Properties predicted by machine learning for materials that may not exist (not first-principles results).

Calculations on interstitial H in Sr2SiF8 [C2/m] (in the growth that favours it most) with ML-r2SCAN with HSE06 band edges (remark: further charges may be stable) yield a formation energy with Fermi level in mid gap of 1.37 eV.

Calculations on Al₂Ga₆Sn [Imm2, orthorhombic] with ML-r2SCAN yield a plasma frequency of 6.90 eV.

With ML-r2SCAN, we obtain for a crystalline MoTiN₂ gate on ZrO₂, interfacial oxygen 4.5 nm⁻² (remark: a learned potential made the glass) a unrelaxed work of separation of 4.44 J/m².

Calculations on the cubic CuBr(110)/orthorhombic BaCu₄S₃(011) heterojunction with ML-r2SCAN+rVV10 with HSE06 band edges yield a valence offset (film less substrate) of -0.50 eV.